Estimated by a model fitted to DFT

[ML-estimated r2SCAN+rVV10] Be (0001) coating on B-terminated HfB2 (0001) (remark: this method has passed no lab check, and failed one on pairs that react): work of separation = 3.88 J/m²
[ML-estimated r2SCAN+rVV10] ScAl3 (100)/ZnSb2O6 (100) interface (remark: this method failed a lab check: work of separation): work of separation = 3.58 J/m²
[ML-estimated r2SCAN+rVV10] NbRh3 (111)/V2AlC (0001) interface: work of separation = 5.5 J/m²
[ML-estimated r2SCAN+rVV10] Rh(111) on TaN-ended TaN(10−11) (tungsten carbide structure) (remark: this method has passed no lab check, and failed one on pairs that react): work of separation = 4.06 J/m²
[ML-estimated r2SCAN+rVV10] Fd-3m LaRh2(111) on Fm-3m Cu(111): work of separation = 2.65 J/m²
[ML-estimated r2SCAN+rVV10] La2BiO2 (101)/ScSi (010) interface: work of separation = 1.6 J/m²
[ML-estimated r2SCAN+rVV10] Im-3m Fe(100) on F-43m GaP(100) (remark: this method failed a lab check: work of separation): work of separation = 2.92 J/m²
[ML-estimated r2SCAN+rVV10] ScRh3 (111)/TiO2 (110) (P4_2/mnm) interface (remark: this method failed a lab check: work of separation): work of separation = 1.58 J/m²
[ML-estimated r2SCAN+rVV10] Co2AlSi2 (11-20)/Ti (10-10) interface: work of separation = 4.24 J/m²
[ML-estimated r2SCAN+rVV10] Cd (0001) coating on TiAl-terminated Ti3AlC (001) (remark: this method has passed no lab check, and failed one on pairs that react): work of separation = 1.76 J/m²
[ML-estimated r2SCAN+rVV10] P-6m2 NbN(10-12) on Fm-3m TiN(100): work of separation = 3.34 J/m²
[ML-estimated r2SCAN+rVV10] Fm-3m Cu(100) on Fm-3m Co2MnAl(100): work of separation = 3.33 J/m²
[ML-estimated r2SCAN+rVV10] P21/m Pt6Si5(001) on Fm-3m Ar(100) (remark: this method failed a lab check: work of separation): work of separation = 0.21 J/m²
[ML-estimated r2SCAN+rVV10] Fm-3m Pd(110) on P6/mmm NbB2(0001): work of separation = 5.27 J/m²
[ML-estimated r2SCAN+rVV10] AlSb (111)A/hexagonal MoS2 (0001) interface: work of separation = 0.27 J/m²
[ML-estimated r2SCAN+rVV10] BaAu2P4 (001)/KAuO2 (011) interface: work of separation = 0.55 J/m²